# Surrogate-model predictions for real and hypothetical materials (not simulated directly)

RaF<sub>2</sub> [Pnma], (101) face, from the bulk band edges; ML-DFT-HSE06; ionization energy: 8.60 eV
C<sub>10</sub>H<sub>9</sub>I<sub>3</sub>N<sub>2</sub> [P-1], (001) face, from the bulk band edges; ML-DFT-HSE06; ionization energy: 5.71 eV
HfZrPb<sub>2</sub>O<sub>6</sub> [Cm], (010) face, from the bulk band edges; ML-DFT-r2SCAN; ionization energy: 5.61 eV
W<sub>2</sub>SiO<sub>6</sub> [P-3m1], (01-11) face, from the bulk band edges; ML-DFT-r2SCAN; ionization energy: 5.67 eV
CuTlPS<sub>3</sub> [P2<sub>1</sub>/c], (001) face, from the bulk band edges; ML-DFT-HSE06; ionization energy: 5.70 eV
Ga<sub>2</sub>O<sub>3</sub> [Pna2<sub>1</sub>], (010) face, from the bulk band edges; ML-DFT-r2SCAN; ionization energy: 8.25 eV
VYN<sub>2</sub> [P6<sub>3</sub>/mmc], (20-21) face, from the bulk band edges; ML-DFT-HSE06; ionization energy: 3.12 eV
VLaTe<sub>4</sub> [C2/c], (010) face, from the bulk band edges; ML-DFT-r2SCAN; ionization energy: 5.32 eV
AlNO<sub>4</sub> [P6<sub>2</sub>22], (10-12) face, from the bulk band edges; ML-DFT-r2SCAN; ionization energy: 8.47 eV
WSc<sub>3</sub>Y<sub>3</sub>O<sub>15</sub> [C2], (40-1) face, from the bulk band edges; ML-DFT-r2SCAN; ionization energy: 6.56 eV
Ga<sub>10</sub>NiO<sub>16</sub> [R3m], (11-20) face, from the bulk band edges; ML-DFT-r2SCAN; ionization energy: 6.53 eV
Fe<sub>6</sub>Ta<sub>2</sub>Mg<sub>3</sub>Rb<sub>6</sub>O<sub>20</sub> [P3m1], (01-13) face, from the bulk band edges; ML-r2SCAN+U; ionization energy: 4.57 eV
hexagonal InDyO<sub>3</sub>, (11-20) face, from the bulk band edges; ML-DFT-r2SCAN (remark: 4f levels left out); ionization energy: 6.06 eV
AgTiO<sub>5</sub>As [C2/c], (10-2) face, from the bulk band edges; ML-DFT-r2SCAN; ionization energy: 6.66 eV
SrZr<sub>4</sub>As<sub>6</sub>O<sub>24</sub> [R-3], (0001) face, from the bulk band edges; ML-DFT-r2SCAN; ionization energy: 8.11 eV
BaCdTe2 [P3m1], (11-20) surface, from the bulk band edges; ML-r2SCAN+rVV10; ionization energy: 4.70 eV
C28H26Ca2N4O10 [P-1], (110) surface, from the bulk band edges; ML-r2SCAN+rVV10; ionization energy: 6.00 eV
InCd<sub>2</sub>AgS<sub>4</sub> [I-42m], (110) face, from the bulk band edges; ML-DFT-r2SCAN; ionization energy: 6.10 eV
NbAlO<sub>4</sub> [I4<sub>1</sub>md], (103) face, from the bulk band edges; ML-DFT-r2SCAN; ionization energy: 7.60 eV
Zn<sub>2</sub>SeS [I-42d], (100) face, from the bulk band edges; ML-DFT-HSE06; ionization energy: 6.33 eV
S [P6<sub>1</sub>22], (0001) face, from the bulk band edges; ML-DFT-HSE06; ionization energy: 6.10 eV
SnBa<sub>2</sub>Se<sub>3</sub>F<sub>2</sub> [Pnma], (001) face, from the bulk band edges; ML-DFT-r2SCAN; ionization energy: 4.88 eV
Na2La2Ti3O10 [I4/mmm], (112) surface, from the bulk band edges; ML-r2SCAN+U; ionization energy: 5.64 eV
NiS [P6<sub>3</sub>/mmc], (10-10) face, from the bulk band edges; ML-DFT-r2SCAN; ionization energy: 5.89 eV
ZnGeP2 [I-42d], (001) surface, from the bulk band edges; ML-DFT-HSE06; ionization energy: 5.76 eV
Cu2GaAlS4 [I-42m], (211) surface, from the bulk band edges; ML-DFT-HSE06; ionization energy: 5.98 eV
ScMnCsSe<sub>3</sub> [Cmcm], (010) face, from the bulk band edges; ML-r2SCAN+rVV10; ionization energy: 2.72 eV
TiBiO<sub>4</sub>·H<sub>2</sub>O [C2/c], (010) face, from the bulk band edges; ML-r2SCAN+U; ionization energy: 5.86 eV
Li2I3 [C2/m], (100) surface, from the bulk band edges; ML-DFT-HSE06; ionization energy: 6.69 eV
AgSbO<sub>2</sub> [C2/c], (102) face, from the bulk band edges; ML-DFT-r2SCAN; ionization energy: 5.16 eV
CuCd<sub>2</sub>As<sub>2</sub>O<sub>8</sub> [P-1], (11-1) face, from the bulk band edges; ML-DFT-HSE06; ionization energy: 8.19 eV
PbC<sub>2</sub>O<sub>6</sub> [I-42d], (101) face, from the bulk band edges; ML-r2SCAN+U; ionization energy: 8.24 eV